amorphous S<sub>0.51</sub>H<sub>0.49</sub> (density 2.380 g/cm³) by ML-r²SCAN+rVV10 (remark: a learned potential made the glass) -> Young's modulus 68 GPa
a-ZrO<sub>2</sub> with a NiAg overlayer by ML-DFT-r2SCAN (remark: a learned potential made the glass) -> unrelaxed work of separation 0.7 J/m²
ordered Zn<sub>0.75</sub>Mg<sub>0.25</sub>Se (R3m, no. 160) by ML-DFT-r2SCAN -> mean lattice thermal conductivity with one isotope of each element at 300 K by the Boltzmann equation in r2SCAN 14 W/(m K)
AlTi<sub>2</sub>O<sub>5</sub> (C2/m, no. 12), (101) face by ML-DFT-r2SCAN -> surface energy 1.0 J/m2